ML-r²SCAN with hybrid band edges predicts that a-Sn0.9Mg0.1O1.9 on top of GaN (remark: a learned potential made the glass; this method failed a lab check) has a conduction-edge offset (insulator relative to the semiconductor) of -1.10 eV. an ML model of a dielectric-dependent hybrid with spin–orbit coupling predicts that Sr0.5Pb0.5Zr0.75Hf0.25O3/KNbO3 on SrSnO3(001) (remark: this method failed a lab check) has a valence band offset Ev(first layer) − Ev(second layer) of 0.73 eV. ML-r²SCAN gives a film of crystalline Hf3WC4 on a-HfO2 (remark: a learned potential made the glass; this method failed a lab check) an EWF of 3.96 eV. ML-HSE06 with spin–orbit coupling predicts that Al0.125Ga0.875As0.5625P0.4375/Si0.8125Ge0.1875 on Si(001) (remark: this method failed a lab check) has a valence band offset Ev(first layer) − Ev(second layer) of 0.01 eV. an ML model of a learned potential gives amorphous Te16Si29S55 a volumetric mass density of 2.24 g/cm3. ML-r²SCAN+rVV10 predicts that tetragonal AlFeCu2Se4 in No. 121 has a formation energy of -0.52 eV atom⁻¹. ML-HSE06 predicts that tetragonal TaGdPtO6 in No. 102 has an electronic contribution to the dielectric constant of 5.25. ML-r²SCAN gives the (001) surface of Ta4Ga3Ge in P4/mmm an E_vac − EF of 4.61 eV.